Surrogate-model predictions

surrogate HSE06 gives a pair made of a vacancy on the Zn sublattice and a Sc-for-Zn substitution in wurtzite ZnO (P63mc, #186) a binding energy (Fermi level in the middle of the gap, positive if bound) of 1.15 eV.
estimated HSE06 gives a pair made of a La-for-Zr substitution and a Ba-for-Zr substitution in monoclinic ZrO2 (remark: shallow levels aren't counted) a (−/0) charge transition level below the CBM of 4.32 eV.
ML-HSE06 predicts that a pair made of a vacancy on the In sublattice and a Hf-for-In substitution in bixbyite In2O3 (Ia-3, #206) has a binding energy ((Hf_In–V_In)^2- from Hf_In^+ + V_In^3-, positive if bound) of 1.51 eV.
estimated HSE06 predicts that a pair made of the K interstitial and a Sr-for-Sn substitution in romarchite (SnO) has a binding energy (neutral defects, positive if bound) of 0.07 eV.
surrogate HSE06 gives Ag on Si's site next to B on Si's site in diamond cubic Si (Fd-3m) a binding energy (Fermi level at the valence band maximum, positive if bound) of 0.73 eV.
estimated HSE06 predicts that a pair made of a Si-for-Ti substitution and a Sc-for-Ti substitution in tetragonal SrTiO3 (I4/mcm, #140) has a binding energy ((Sc_Ti–Si_Ti)^- from Sc_Ti^- + Si_Ti^0, positive if bound) of -0.1 eV.
ML-estimated HSE06 gives migration of the Hf_C–V_C pair in 4H-SiC (q = +1) a migration barrier of 5 eV.
estimated HSE06 predicts that a pair made of the C interstitial and a F-for-O substitution in baddeleyite-type HfO2 (remark: shallow levels aren't counted) has a (2−/−) charge transition level above the VBM of 4.76 eV.
ML-estimated HSE06 gives Ti on Ca's site next to interstitial H in CaF2 (Fm-3m) (remark: shallow levels aren't counted) a (−/0) charge transition level above the VBM of 7.59 eV.
surrogate HSE06 predicts that a pair made of a Sn-for-Si substitution and a C-for-N substitution in beta-Si3N4 (P63/m, #176) has a binding energy ((C_N–Sn_Si)^+ from C_N^+ + Sn_Si^0, positive if bound) of 0.32 eV.
estimated r²SCAN predicts that Mo migration by the interstitial mechanism in Al2O3 (R-3c) (corundum, charge +4) has a migration barrier of 3.91 eV.
ML-HSE06 gives Co migration by the interstitial mechanism in Ga2O3 (C2/m) (β-phase, charge 0) a migration barrier of 0.1 eV.